ML-r2SCAN+rVV10 predicts that Sn(100) in contact with PbF2(111) (fluorite structure) (remark: this method failed a lab check) has a reversible work per unit area to separate the interface into two free surfaces of 0.4 J/m^2.
ML-r2SCAN+rVV10 gives TiN(001) in contact with B-ended MoB2(0001) (rhombohedral MoB2 structure) (remark: this method failed a lab check) a reversible work per unit area to separate the interface into two free surfaces of 2.2 J/m^2.
ML-r2SCAN+rVV10 gives Cu(001) in contact with Ti-ended Ti2AlC(0001) (211 MAX structure) (remark: this method failed a lab check) a reversible work per unit area to separate the interface into two free surfaces of 4.3 J/m^2.
ML-r2SCAN+rVV10 predicts that Os(0001) on Y2Si2O7(110) (thortveitite structure) (remark: this method failed a lab check) has a reversible work per unit area to separate the interface into two free surfaces of 1.2 J/m^2.
ML-r2SCAN+rVV10 gives Bi(0001) in contact with TeO2(100) (paratellurite structure) (remark: this method failed a lab check) a reversible work per unit area to separate the interface into two free surfaces of 0.2 J/m^2.
ML-r2SCAN+rVV10 predicts that CoAl(110) in contact with ZnF2(110) (rutile structure) (remark: this method failed a lab check) has a reversible work per unit area to separate the interface into two free surfaces of 0.8 J/m^2.
ML-r2SCAN+rVV10 gives Tl(0001) in contact with LaScO3(100) (orthorhombic perovskite structure) (remark: this method failed a lab check) a reversible work per unit area to separate the interface into two free surfaces of 0.6 J/m^2.
ML-r2SCAN+rVV10 predicts that Au(001) on BaF2(110) (fluorite structure) (remark: this method failed a lab check) has a reversible work per unit area to separate the interface into two free surfaces of 0.4 J/m^2.